Estimated by a model fitted to DFT

With ML-predicted r2SCAN+rVV10, we obtain for I41/amd Sn(100) on I41md TaAs(001) a work of separation of 3.1 J/m².
Calculations on Sb(0001) [R-3m] covered by Ni2In3(0001) [P-3m1] with ML-predicted r2SCAN+rVV10 yield a work of separation of 1.15 J/m².
With ML-predicted r2SCAN+rVV10, we obtain for InI(010) [Cmcm] covered by Ni2Si(001) [Pnma] (remark: this method failed a lab check: work of separation) a work of separation of 1.34 J/m².
With ML-predicted r2SCAN+rVV10, we obtain for InI(001) [Cmcm] covered by Co(0001) [P63/mmc] (remark: this method failed a lab check: work of separation) a work of separation of 1.11 J/m².
With ML-predicted r2SCAN+rVV10, we obtain for the interface between Cr(110) and Y2SiO5(−111) (remark: this method failed a lab check: a work of adhesion's change between two substrates) a work of separation of 1.64 J/m².
With ML-predicted r2SCAN+rVV10, we obtain for Ca2AsI(0001) [R-3m] covered by AlSb(111)B [F-43m] a work of separation of 0.24 J/m².
Calculations on ScB2(0001) [P6/mmm] covered by Cu3Au(100) [Pm-3m] with ML-predicted r2SCAN+rVV10 yield a work of separation of 4.54 J/m².
With ML-predicted r2SCAN+rVV10, we obtain for LiGa(100) [Fd-3m] covered by ErAs(100) [Fm-3m] a work of separation of 1.09 J/m².